Predictions of a model fitted to DFT (not simulated directly)

With ML-r²SCAN+rVV10 with HSE06 band edges, we obtain for interstitial Li in ZnCdSeS in R3m (in the growth that favours it most) (remark: further charges may be stable) an E<sub>form</sub> (E<sub>F</sub> at midgap) of 0.16 eV.

Calculations on the Al<sub>Zr</sub> defect in triclinic Ca1 Ge1 O5 Zr1 in P-1 (in the growth that favours it most) with ML-r²SCAN with HSE06 band edges (remark: further charges may be stable) yield an E<sub>form</sub> (E<sub>F</sub> at midgap) of 0.70 eV.

With ML-r²SCAN with HSE06 band edges, we obtain for the V<sub>O</sub> defect in M-neodymium tantalate (in the growth that favours it most) (remark: further charges may be stable) an E<sub>form</sub> (E<sub>F</sub> at midgap) of 0.02 eV.

With ML-r²SCAN with HSE06 band edges, we obtain for Nb on Mo's site in RbNdMo2O8 in Pbcn (in the growth that favours it most) (remark: further charges may be stable) an E<sub>form</sub> (E<sub>F</sub> at midgap) of 1.79 eV.

Calculations on the Te<sub>S</sub> defect in orthorhombic Cd2 Hg1 S1 Te2 in Cmc2<sub>1</sub> (in the growth that favours it most) with ML-r²SCAN+rVV10 with HSE06 band edges (remark: further charges may be stable) yield an E<sub>form</sub> (E<sub>F</sub> at midgap) of -0.03 eV.

Calculations on Mg on Cu's site in CuInSeS in Cc (in the growth that favours it most) with ML-r²SCAN with HSE06 band edges (remark: further charges may be stable) yield an E<sub>form</sub> (E<sub>F</sub> at midgap) of 0.19 eV.

With ML-r²SCAN with HSE06 band edges, we obtain for Lu vacancy in BaZn(LuO3)F in P-6 (in the growth that favours it most) (remark: further charges may be stable) an E<sub>form</sub> (E<sub>F</sub> at midgap) of 2.23 eV.

With ML-r²SCAN+rVV10 with HSE06 band edges, we obtain for the Dy<sub>Ca</sub> defect in tetragonal calcium bismuth oxide (Ca<sub>4</sub>Bi<sub>2</sub>O) in I4/mmm (in the growth that favours it most) (remark: further charges may be stable) an E<sub>form</sub> (E<sub>F</sub> at midgap) of -0.06 eV.